Estimates, from a fitted model

Columns: ML-estimated ΔH_f [eV/at.]; ML-estimated melting point [kelvin]
Ir0.9Sb0.84Se0.4O0.6: -0.77 1700
Tm4Sb3: -1.10 2200
TlAg0.5Na0.5Se: -0.51 780
Mg3Ge: -0.22 1000
K2SnI6: -0.97 670
LaO2: -3.27 2500
ErP2: -1.15 1700
La2Pt17: -0.37 2100
K0.06Li0.06CoO2: -1.14 1100
Ni2Sn: -0.23 1300
Pr3Tb13O24: -3.84 2500
cupric iodide: -0.23 650
LaTlAs2: -0.82 1300
EuRu2: -0.13 1600
HoScSe3: -2.00 1700
EuAu2F8: -2.10 680